Estimated by a model fitted to DFT

| Crystal | Method | Remark | Work of separation W_sep [J/m2] |
|---|---|---|---|
| AuSn (0001)/ErMg (110) | ML-predicted r2SCAN+rVV10 | - | 2.87 |
| CoAl(110) on ZrO2(001) (baddeleyite structure) | ML-predicted r2SCAN+rVV10 | this method failed a lab check: a work of adhesion's change between two substrates | 1.58 |
| Pa (110)/MgF2 (101) | ML-predicted r2SCAN+rVV10 | this method failed a lab check: work of separation | 1.2 |
| Pd2Ge (10-10)/hexagonal CdSe (10-10) | ML-predicted r2SCAN+rVV10 | this method failed a lab check: work of separation | 1.21 |